The numbers that follow are not calculations or measurements: all are machine-learned estimates of what the specified method would give. Some random noise has been added.

As for Nb(110) on Ti₂N(111) with 2.3 B atoms per square nanometre between them (remark: this method has passed no lab check, and failed one on pairs that react), the film-substrate work of separation (including relaxation, with the impurity remaining on the surface where it is more stable) with ML-r2SCAN+rVV10 comes out at 4.0 J m-2.
The ML-r2SCAN meta-GGA functional places the dopant segregation energy for the Hf_i defect in the interfacial region of ScSi (CrB type)/SiGe(110) (remark: an idealized interface) at -2.8 eV.
For a system consisting of the V(110)/LaInO₃(100) boundary decorated with a sheet density of 9.6e14 C atoms per cm² (remark: not checked against measurements), the ML-r2SCAN meta-GGA film-substrate work of separation (including relaxation, with the impurity remaining on the surface where it is more stable) is about 0.9 J m-2.
Note that the ML-HSE06 hybrid DFT cluster binding energy (isolated neutral vacancy and dopants minus the neutral cluster) for the Sb3InV cluster in diamond-cubic Ge (Fd-3m) is 5.5 eV.
For reference, the ML-HSE06 hybrid DFT association energy (neutral pair from neutral constituents, isolated defects minus complex) for a pair made of a Hf interstitial and Na replacing In (Hf_i–Na_In) in bixbyite In2O3 is 6.0 eV.
Property: total complex binding energy (summed formation energies of the neutral constituents minus that of the neutral cluster); system: a vacancy decorated with two B and two S on adjacent substitutional sites in silicon (Si); ML-HSE06 hybrid DFT value: about 7.2 eV.
In the case of the Ru(0001)/SrO(110) boundary decorated with a sheet density of 6.2e14 C atoms per cm² (remark: this method failed a lab check: a work of adhesion's change between two substrates), the work of separation (relaxed, with the impurity staying on whichever surface gives the lower energy) from ML-r2SCAN+rVV10 is 2.0 J m-2.
The interfacial work of separation that ML-r2SCAN meta-GGA assigns to Os(0001) on Pd₂Si(112̄1) with Cr impurities at 1.1e15 cm⁻² between them (remark: not checked against measurements) is 4.0 J m-2.
Within ML-HSE06 hybrid DFT, the binding energy of the added interstitial for the C interstitial bound to a monovacancy with two N substituted in its first shell in diamond cubic silicon (remark: all defects neutral) comes to about 2.4 eV.
The dopant segregation energy (positive if the dopant prefers the semiconductor interior to every interface site) that ML-r2SCAN meta-GGA assigns to In occupying one Si site in the interfacial region of TiN/Si(111) (remark: an idealized interface) is -1.1 eV.
The ML-r2SCAN meta-GGA best-site segregation energy (interface minus semiconductor interior) for the Zn_i defect at the interface that SiGe(110) forms with Pd (remark: an idealized interface) is -2.7 eV.
ML-HSE06 hybrid DFT pairing energy for neutral defects (positive if bound) for Cr at the Ge position neighboring a Pd interstitial defect in zinc-blende Si0.5Ge0.5 (atomically ordered alloy): 1.5 eV.
